Estimates from a network trained on simulations for real and hypothetical materials.

IrMoSr2O6 [P-1, #2]
functional: ML-r2SCAN shifted to the HSE06 gap
long-wavelength birefringence: 0.33

VZrCa2O6 [P21/c, #14]
functional: ML-r2SCAN+U shifted to the HSE06 gap
long-wavelength birefringence: 0.053

MnKAs2O7 [P-1, #2]
functional: ML-r2SCAN+U shifted to the HSE06 gap
long-wavelength birefringence: 0.094

In7CsO9 [C2/c, #15]
functional: ML-r2SCAN+rVV10 shifted to the HSE06 gap
long-wavelength birefringence: 0.077

In2ScCu6Lu3O12 [P-31m, #162]
functional: ML-r2SCAN+U+rVV10 shifted to the HSE06 gap
long-wavelength birefringence: 0.136

Bi2AgFeO6 [R3]
functional: ML-r2SCAN+U shifted to the HSE06 gap
long-wavelength birefringence: 0.154

Cs2TeCl2Br4 [I4/mmm]
functional: ML-r2SCAN+rVV10 shifted to the HSE06 gap
long-wavelength birefringence: 0.184

C26H36Cd2N2S6 [P-1]
functional: ML-r2SCAN+rVV10 shifted to the HSE06 gap
long-wavelength birefringence: 0.230

C8H10N4Cl4S [P-1, #2]
functional: ML-r2SCAN+rVV10 shifted to the HSE06 gap
long-wavelength birefringence: 0.40

Si14H10N4O3 [P-1, #2]
functional: ML-r2SCAN+rVV10 shifted to the HSE06 gap
long-wavelength birefringence: 0.185

Bi2RbFrCl8 [C2/m, #12]
functional: ML-r2SCAN+U+rVV10 shifted to the HSE06 gap
long-wavelength birefringence: 0.044

TlLuSe2 [R-3m]
functional: ML-r2SCAN+rVV10 shifted to the HSE06 gap
long-wavelength birefringence: 0.103

Ag2SrGeTe4 [P321]
functional: ML-r2SCAN+rVV10 shifted to the HSE06 gap
long-wavelength birefringence: 0.081

ZnTb2BaO5 [I4/mcm, #140]
functional: ML-r2SCAN shifted to the HSE06 gap
long-wavelength birefringence: 0.0189

SnNiMg4P2Br6 [P3, #143]
functional: ML-r2SCAN+rVV10 shifted to the HSE06 gap
long-wavelength birefringence: 0.200

YLiAs2O7 [C2, #5]
functional: ML-r2SCAN+U shifted to the HSE06 gap
long-wavelength birefringence: 0.030

WSrF6 [C2/m, #12]
functional: ML-r2SCAN+U shifted to the HSE06 gap
long-wavelength birefringence: 0.031

Ac2H2TeS [P-3m1]
functional: ML-r2SCAN shifted to the HSE06 gap
long-wavelength birefringence: 0.0215

CdNaAsO4 [Pnma, #62]
functional: ML-r2SCAN shifted to the HSE06 gap
long-wavelength birefringence: 0.0227

PbHf7Ca3Sr7S25 [Pnma, #62]
functional: ML-r2SCAN shifted to the HSE06 gap
long-wavelength birefringence: 0.0219

Ta3SI4Cl3 [P3m1]
functional: ML-r2SCAN+rVV10 shifted to the HSE06 gap
long-wavelength birefringence: 0.33

AuCu15P16N32 [I-4, #82]
functional: ML-r2SCAN shifted to the HSE06 gap
long-wavelength birefringence: 0.0124

GaInCoO4 [Imma, #74]
functional: ML-r2SCAN+U shifted to the HSE06 gap
long-wavelength birefringence: 0.0233

Ru3IrK12Cs4O16 [Pmn21, #31]
functional: ML-r2SCAN shifted to the HSE06 gap
long-wavelength birefringence: 0.074